Values estimated by a neural network for materials that may not exist (not simulated directly)

When the PbZrO3–KTaO3 heterointerface, pseudomorphic on YAl0.5Lu0.5O3(001) is calculated with an ML model of a dielectric-dependent hybrid + spin-orbit coupling (remark: this method failed a lab check), the conduction band offset of the second layer with respect to the first layer is -0.45 eV.

We ran ML-DFT (r2SCAN) on SrPt3Au (Cc) and found that its plasma frequency is 3.26 eV.

When a neutral Ca vacancy in LiCa2Pd6 (Fm-3m) (Ca-rich) is calculated with ML-DFT (r2SCAN), the defect formation energy is 3.95 eV.

We ran ML-DFT (r2SCAN) on HfO2 covered by crystalline MoNi, interfacial oxygen 4.5 nm⁻² (remark: a learned potential made the glass) and found that its unrelaxed interfacial separation energy per unit area is 2.90 J/m².